Estimated by a model fitted to DFT

At the ML-estimated HSE level, diffusion of interstitial Hf in bixbyite O3Y2 (doubly positive) shows a migration barrier of 1.94 eV.
At the estimated HSE level, a Hf–Ga defect pair (Hf(La)–Ga(La)) in hexagonal La2O3 [P-3m1] (remark: shallow levels aren't counted) shows an ε(1-/3-) − Ev of 4.98 eV.
At the ML-predicted HSE level, Ca on In's site next to N on O's site in bixbyite In2O3 [Ia-3] shows a binding energy Eb for Ca(In)′ + N(O)^•••• ⇌ (Ca(In)-N(O))^••• (> 0 is attractive) of 1.99 eV.
At the ML-predicted HSE level, a S–As defect pair (S(C)–As(C)) in 4H-CSi shows a binding energy Eb for Fermi energy at mid-gap (> 0 is attractive) of -0.89 eV.